Approximate values from a learned model:

With ML-r2SCAN, we obtain for monoclinic Ba9La2Hf12O36 in Cm a high-frequency dielectric constant of 4.3.
With ML-r2SCAN+rVV10, we obtain for the dilute limit of Ir doping in rhombohedral arsenic in R-3m a heat of solution with respect to the pure elemental solute of 0.5 eV.
Calculations on tetragonal CsAuCl3(001) covered by rutile IrO2(110) with ML-r2SCAN+rVV10 (remark: this method failed a lab check) yield a separation work of 0.8 J/m².
Calculations on ScTc4As2 in P42/mnm with ML-r2SCAN yield a bulk modulus of 210 GPa.
With ML-r2SCAN+U, we obtain for Rb4Li8CeDy3Br24 in P312 an electron effective mass m* of 46 m_e.
With ML-r2SCAN+rVV10 with HSE06 band edges, we obtain for a cubic TiC(100) contact on cubic Rb2Se(111) (remark: this method failed a lab check) an electron Schottky barrier of 2.0 eV.
With an ML model of the study of adsorption in HSE06 (starting from r2SCAN+rVV10's structures), we obtain for the (001) tetragonal CuRb3Bi2Te2 surface in P-4m2 an adsorption energy E_ads of O at the HSE06 level of 1.3 eV.
With ML-HSE06, we obtain for Al2Ga4BP4N3 in Pmn21 a formation energy of -0.7 eV/atom.
With an ML model of the study of adsorption in HSE06+D4 (starting from r2SCAN's structures), we obtain for the (210) surface of CoBeSi in Pnma an E_ads of CO (HSE06+D4) of -1.8 eV.
With ML-r2SCAN, we obtain for trigonal LaAlTeO6 in P312 a formation energy of -2.6 eV/atom.
Calculations on tetragonal Zn3Cu4Si3Bi2 in P-4m2 with ML-HSE06 yield an estimated VBM–CBM gap of 0.0 eV.
Calculations on the Ba0.5Pb0.5Zr0.5Hf0.5O3/SrSnO3 interface (substrate: AgNbO3(001)) with an ML model of a dielectric-dependent hybrid+SOC (remark: this method failed a lab check) yield a conduction band offset ΔE_c (positive if lower in Ba0.5Pb0.5Zr0.5Hf0.5O3) of -0.7 eV.
With ML-r2SCAN, we obtain for the (110) surface of ZnCl2 in Pa-3 an ionisation energy of 7.7 eV.
With ML-r2SCAN, we obtain for rhombohedral CaTm4Sc2 in R-3m a bulk modulus of 40 GPa.
Calculations on orthorhombic Sr2Si(100) on rhombohedral Al2O3(0001) with ML-r2SCAN+rVV10 with HSE06 band edges yield a valence band offset ΔE_v (positive if lower in Al2O3) of 5.2 eV.
Calculations on the (102) surface of Mo2NiP in P21/m with ML-r2SCAN yield a workfunction of 4.5 eV.
With ML-r2SCAN, we obtain for the (102) surface of ZnSiSb2 in I-42d (from the bulk band edges) an ionisation energy of 4.7 eV.
Calculations on the (10-1) monoclinic Na2LiTaO4 surface in P2/c with ML-r2SCAN yield an E_surf of 0.7 J/m².
Calculations on a Ni2Si/AlGaN2(000-1) Schottky contact with ML-r2SCAN yield an interface energy E_int of 2.2 J/m².
With ML-r2SCAN+D3, we obtain for a-Ge0.31Sb0.07Se0.43S0.19 (remark: a learned potential made the glass) a formation energy per atom of -0.2 eV/atom.
Calculations on Rb2TeH3I3O12 in P-1 with ML-r2SCAN yield an electron effective mass m* of 1.3 m_e.
With ML-RPBE, we obtain for the (001) orthorhombic TiCoNi2 surface in Cmcm an oxygen adsorption energy calculated with the RPBE functional of -0.9 eV.
With ML-HSE06, we obtain for the (111) orthorhombic Rb2HgPb surface in Cmcm (from the bulk band edges) an ionisation energy of 2.6 eV.
With ML-HSE06, we obtain for tetragonal Li2GaBO4 in I-42m an estimated VBM–CBM gap of 6.2 eV.